{"formula": "Ba3 C4 Ge2", "sg": "P63/mmc, No. 194", "xc": "ML-r2SCAN meta-GGA", "absorption of a small sphere in water (400 to 700 nm) [μm²/μm³]": 20.7}
{"formula": "Ca8In", "sg": "I4/mmm", "xc": "ML-r2SCAN meta-GGA", "absorption of a small sphere in water (400 to 700 nm) [μm²/μm³]": 55.9}
{"formula": "La3GeS2", "sg": "Immm", "xc": "ML-r2SCAN meta-GGA", "absorption of a small sphere in water (400 to 700 nm) [μm²/μm³]": 16.6}
{"formula": "C1 W4 Zr2", "sg": "Fd-3m, No. 227", "xc": "ML-r2SCAN meta-GGA", "absorption of a small sphere in water (400 to 700 nm) [μm²/μm³]": 10.9}
{"formula": "Ga2 Ir1 Ni1 Rh2 Ti2", "sg": "P-4m2, No. 115", "xc": "ML-r2SCAN meta-GGA", "absorption of a small sphere in water (400 to 700 nm) [μm²/μm³]": 9.1}
{"formula": "Ca2 Ga1 Mg6 Zn1", "sg": "R-3m, No. 166", "xc": "ML-r2SCAN meta-GGA", "absorption of a small sphere in water (400 to 700 nm) [μm²/μm³]": 15.7}
{"formula": "Au2 Ir1 Rh1 Sn4", "sg": "Aem2, No. 39", "xc": "ML-r2SCAN meta-GGA", "absorption of a small sphere in water (400 to 700 nm) [μm²/μm³]": 15.0}
{"formula": "B1 Fe2 Ti1 Zr1", "sg": "I4/mmm, No. 139", "xc": "ML-r2SCAN meta-GGA", "absorption of a small sphere in water (400 to 700 nm) [μm²/μm³]": 12.6}